Properties predicted by machine learning for real and hypothetical materials (not calculations)

When Ge(111) covered by NbN is calculated with ML-r2SCAN with HSE06 band edges (remark: this method failed a lab check), the Schottky barrier to the conduction band is 0.68 eV.
When tetragonal Sc5Ti12Zn6Cu2 (No. 139) is calculated with ML-DFT-PBEsol, the G is 44.9 GPa.
When amorphous Al2O3 with a largely disordered Pb3Ru overlayer, interfacial oxygen 2 nm⁻² is calculated with ML-DFT-r2SCAN (remark: a learned potential made the glass; this method failed a lab check), the EWF is 4.38 eV.
When paired Sn-on-Sr and Sr-on-Sn antisites in orthorhombic Sr3Sn2O7 (No. 63) (charge: 0) is calculated with ML-DFT-r2SCAN, the antisite pair formation energy (nearby sites) is 4.03 eV.
When K(110)/SrO(001) is calculated with ML-r2SCAN+rVV10 with HSE06 band edges, the Schottky barrier to the conduction band is 1.51 eV.
When melt-quenched amorphous Hf0.86Si0.14O2 is calculated with ML-r2SCAN+rVV10 (remark: a learned potential made the glass), the per-atom formation energy is -3.62 eV/atom.
When Ti2Mg3Ga3 (Pmmm) is calculated with ML-DFT-r2SCAN, the bulk elastic modulus is 84 GPa.
When ML PtTe2/Cr(110) is calculated with ML-r2SCAN+rVV10, the energy per unit area to separate the interface into unrelaxed slabs is 2.00 J/m2.
When melt-quenched amorphous Y0.46Ta0.35Lu0.19O1.85 is calculated with ML-r2SCAN+rVV10 (remark: a learned potential made the glass), the per-atom formation energy is -3.57 eV/atom.
We ran ML-r2SCAN+rVV10 with HSE06 band edges on Cr5B3(112) (I4/mcm) on top of CaCO3(0001) (R-3c) (remark: this method failed a lab check) and found that its Schottky barrier to the conduction band is 2.86 eV.
When melt-quenched amorphous Zn0.68W0.18Si0.14O1.5 is calculated with ML-r2SCAN with HSE06's shift (remark: a learned potential made the glass; this method failed a lab check), the estimated Tauc gap is 3.90 eV.
We ran ML-DFT-r2SCAN on trigonal Ni2CuAl3 (No. 150) and found that its bulk elastic modulus is 159 GPa.